At the ML-r2SCAN+rVV10 level, MgI2 (01-11) [P-3m1] on top of HfPdSn (110) [F-43m] (remark: this method failed a lab check) shows an ideal work of separation (W_sep) of 1.00 J/m^2.

At the ML-r2SCAN+rVV10 level, CuAlTe2 (110) [I-42d] on top of Cs2HgO2 (001) [I4/mmm] (remark: this method failed a lab check) shows an ideal work of separation (W_sep) of 0.17 J/m^2.

According to ML-r2SCAN+rVV10, HfSiO4 (110) [I41/amd] on top of CuAlTe2 (110) [I-42d] (remark: this method failed a lab check) has an ideal work of separation (W_sep) of 0.65 J/m^2.

At the ML-r2SCAN+rVV10 level, PtSi (100) [Pnma] on top of Zr3GeO8 (001) [I-42m] (remark: this method failed a lab check) shows an ideal work of separation (W_sep) of 1.55 J/m^2.

According to ML-r2SCAN+rVV10, BaZrO3 (110) [Pm-3m] on top of AgGaSe2 (110) [I-42d] (remark: this method failed a lab check) has an ideal work of separation (W_sep) of 1.11 J/m^2.

At the ML-r2SCAN+rVV10 level, C2/m Y2Si2O7(010) on Pnma ScAlO3(100), fit 2 (remark: this method failed a lab check) shows an ideal work of separation (W_sep) of 1.59 J/m^2.

According to ML-r2SCAN+rVV10, ScAlN2 (100) [Pmc21] [wurtzite (11-20)] on top of LuPO4 (100) [I41/amd] (remark: this method failed a lab check) has an ideal work of separation (W_sep) of 1.41 J/m^2.

At the ML-r2SCAN+rVV10 level, KF (100) [Fm-3m] on top of SiB3 (010) [Imma] (remark: this method failed a lab check) shows an ideal work of separation (W_sep) of 0.46 J/m^2.

At the ML-r2SCAN+rVV10 level, YRh2 (110) [Fd-3m] on top of SnO2 (100) [P42/mnm] (remark: this method failed a lab check) shows an ideal work of separation (W_sep) of 3.08 J/m^2.

According to ML-r2SCAN+rVV10, RhF3 (01-12) [R-3c] on top of InGaZnO4 (11-20) [R3m] (remark: this method failed a lab check) has an ideal work of separation (W_sep) of 1.21 J/m^2.

According to ML-r2SCAN+rVV10, MgCu2 (110) [Fd-3m] on top of ScPt3 (100) [Pm-3m] (remark: this method failed a lab check) has an ideal work of separation (W_sep) of 3.88 J/m^2.

At the ML-r2SCAN+rVV10 level, Fd-3m LaNi2(110) on R3m NiS(02-21) (remark: this method failed a lab check) shows an ideal work of separation (W_sep) of 2.97 J/m^2.

At the ML-r2SCAN+rVV10 level, InP (110) [F-43m] on top of AuSn (10-10) [P63/mmc] (remark: this method failed a lab check) shows an ideal work of separation (W_sep) of 1.02 J/m^2.

At the ML-r2SCAN+rVV10 level, MoN (10-10) [P63mc] on top of InBr (010) [Cmcm] (remark: this method failed a lab check) shows an ideal work of separation (W_sep) of 0.95 J/m^2.

According to ML-r2SCAN+rVV10, La2O3 (0001) [P-3m1] on top of CdF2 (110) [Fm-3m] (remark: this method failed a lab check) has an ideal work of separation (W_sep) of 1.39 J/m^2.

According to ML-r2SCAN+rVV10, Ti4O5 (101) [I4/m] on top of GdNbO4 (010) [C2/c] (remark: this method failed a lab check) has an ideal work of separation (W_sep) of 2.18 J/m^2.